Calculated results with some random noise added

## hafnium(IV) oxide (space group Pca2_1, No. 29), K_i migration, polar orthorhombic, charge state +1
approximate DFT (r2SCAN) results
Em along [1 0 0]: 1.67 eV

## 4H-carborundum, B–As complex (B_C–As_Si)
approximate hybrid DFT (HSE06) results
binding energy Eb (energy released on pairing) for EF at midgap: 1.14 eV

## alpha-quartz SiO2 (space group P3221), Al on Si's site next to interstitial Li
approximate hybrid DFT (HSE06) results
binding energy Eb (energy released on pairing) for (Al_Si–Li_i) (q = +1) from Al_Si (q = 0) + Li_i (q = +1): 0.18 eV

## alpha-aluminum(III) oxide, O–F complex (O_i–F_O)
approximate hybrid DFT (HSE06) results
remark: the host may rearrange around F_O–O_i(+1); F_O–O_i(-1) has rearranged away from the named sites
(+1/−1) thermodynamic transition level above the valence band edge: 2.92 eV